Formula & Theory & Remark & Young's modulus [GPa] \\
\hline
amorphous silicon aluminum zirconium oxynitride (Al/(Si+Al+Zr) = 0.19, Zr/(Si+Al+Zr) = 0.07, N/(N+O) = 0.66) & ML-r2SCAN+rVV10 & a learned potential made the glass & 192 \\
a-Sn$_{0.59}$Zn$_{0.29}$Zr$_{0.12}$O$_{1.71}$ & ML-r2SCAN+rVV10 & a learned potential made the glass & 122 \\
a-Ti–Si–B (7 at.% Ti, 10 at.% Si and 83 at.% B) & ML-r2SCAN & a learned potential made the glass; the modulus is about 15% above a fully relaxed glass's & 211 \\
amorphous Pd88Si12 oxide & ML-r2SCAN+rVV10 & a learned potential made the glass & 73 \\
a-W$_{0.52}$Ti$_{0.21}$Si$_{0.18}$P$_{0.09}$O$_{2.56}$ & ML-r2SCAN+rVV10 & a learned potential made the glass & 45.2 \\
a-Si$_{0.63}$Al$_{0.21}$Zr$_{0.16}$O$_{1.9}$ & ML-r2SCAN+rVV10 & a learned potential made the glass & 76 \\
a-La$_{0.86}$Zr$_{0.14}$O$_{1.57}$ & ML-r2SCAN+rVV10 & a learned potential made the glass & 83 \\
amorphous Ta$_{0.85}$Co$_{0.15}$ alloy & ML-r2SCAN & a learned potential made the glass; the modulus is about 15% above a fully relaxed glass's & 142 \\
a-Al$_{0.44}$Mg$_{0.35}$Ti$_{0.11}$Hf$_{0.1}$O$_{1.43}$ & ML-r2SCAN+rVV10 & a learned potential made the glass & 136 \\
amorphous Ge46S26Se28 & ML-r2SCAN+rVV10 & a learned potential made the glass & 28.9 \\
a-Nb$_{0.78}$La$_{0.18}$P$_{0.04}$O$_{2.32}$ & ML-r2SCAN+rVV10 & a learned potential made the glass & 67 \\
amorphous Sn9Se48Te43 & ML-r2SCAN+rVV10 & a learned potential made the glass & 17.2 \\
amorphous Nb66Hf18Lu9Ta7 oxide & ML-r2SCAN+rVV10 & a learned potential made the glass & 81 \\
a-Sn$_{0.54}$Si$_{0.25}$Mg$_{0.21}$O$_{1.79}$ & ML-r2SCAN+rVV10 & a learned potential made the glass & 109 \\
amorphous Zn32In31Ge26S11 oxide & ML-r2SCAN+rVV10 & a learned potential made the glass & 84 \\
a-Bi$_{0.69}$Ti$_{0.17}$Nb$_{0.12}$Al$_{0.02}$O$_{1.7}$ & ML-r2SCAN+rVV10 & a learned potential made the glass & 57 \\
amorphous Fe57Si43 oxide & ML-r2SCAN+rVV10 & a learned potential made the glass & 70 \\
a-Mg$_{0.55}$B$_{0.26}$Ti$_{0.19}$O$_{1.32}$ & ML-r2SCAN+rVV10 & a learned potential made the glass & 106 \\
amorphous Ti57Nb31La12 oxide & ML-r2SCAN+rVV10 & a learned potential made the glass & 100 \\
amorphous B60N40 & ML-r2SCAN & a learned potential made the glass; the modulus is about 15% above a fully relaxed glass's & 182 \\
a-In$_{0.09}$Ge$_{0.43}$S$_{0.48}$ & ML-r2SCAN+rVV10 & a learned potential made the glass & 40.9 \\
a-Si$_{0.61}$P$_{0.24}$Y$_{0.15}$O$_{2.04}$ & ML-r2SCAN+rVV10 & a learned potential made the glass & 63 \\
a-Ta$_{0.49}$Al$_{0.36}$Ti$_{0.15}$O$_{2.06}$ & ML-r2SCAN+rVV10 & a learned potential made the glass & 108 \\
a-Si–B–C–N (47 at.% Si, 23 at.% B, 14 at.% C and 16 at.% N, ρ = 2.394 g/cm³) & ML-r2SCAN+rVV10 & a learned potential made the glass & 162 \\